| formula | theory | remark | work of separation [J/m2] |
|---|---|---|---|
| scandium niobate (110) [P2/c]/zinc aluminate (100) [Fd$\bar{3}$m] interface | ML-r2SCAN+rVV10 | this method failed a lab check | 2.5 |